compound & symmetry & method & unscreened plasma energy of free electrons [eV] \\
\hline
ZrNb3Mn8 & R3m & ML-DFT-r2SCAN & 1.91 \\